{"formula": "Rb2MoO4", "sg": "Fd-3m", "xc": "ML-G0W0 with spin-orbit coupling", "predicted energy gap [eV]": 7.46}
{"formula": "cadmium(0001) deposited on K-terminated potassium magnesium fluoride (001)", "xc": "ML-r2SCAN+rVV10 with HSE06 band edges", "n-SBH [eV]": 4.78}
{"formula": "TiN(001) on LaInO3(100) (orthorhombic perovskite structure)", "xc": "ML-r2SCAN+rVV10 with HSE06 band edges", "n-SBH [eV]": 0.78}
{"formula": "Na3SbO3", "sg": "I-43m, No. 217", "case": "point defect Cl_O", "xc": "ML-r2SCAN with HSE06 band edges", "remark": "further charges may be stable", "(+/0) charge transition level above the VBM [eV]": 1.99}